Rough figures, taken from calculations and perturbed at random.

Q: What is the approximate r²SCAN dopant segregation energy (interface minus Si bulk) for interstitial Na at the GaP/Si(001) interface (2D concentration of 0.84×10¹⁴ atoms per cm²)? A: -0.04 eV.
For reference, the approximate r²SCAN shift in band alignment of In0.5Al0.5As with respect to InP for N substituting for As or P at the In0.5Al0.5As/InP(001) interface (2D concentration of 0.72×10¹⁴ atoms per cm²) is about 0.01 eV.
Note on a substitutional Cl impurity at the O site paired with a substitutional Sc impurity at the Zr site in monoclinic ZrO2 (P2_1/c): binding energy Eb for neutral defects (energy released on pairing) with approximate HSE is about 4.7 eV.
The entry for Ti migration by the interstitial mechanism in WS2 (P63/mmc, bulk 2H, charge +2, unpaired electrons: 2) (remark: r2SCAN's barrier changed by -0.15 eV from the smaller supercell to the larger, so it may not be converged in the cell's size) records the approximate r²SCAN Em in the (0 0 1) plane as about 1.25 eV.
In this work, the binding energy Eb for (Mg_Si-Mg_Si)^{+} from Mg_Si^{0} + Mg_Si^{+} (energy released on pairing) for a substitutional Mg impurity at the Si site paired with a substitutional Mg impurity at the Si site in 4H-SiC (remark: Mg_Si–Mg_Si can rearrange into a lower defect) at the approximate r²SCAN level is about 0.09 eV.
The approximate HSE number for the binding energy Eb for neutral defects (energy released on pairing) of a substitutional C impurity at the O site paired with an O vacancy in monoclinic Ga2O3 is about 0.54 eV.
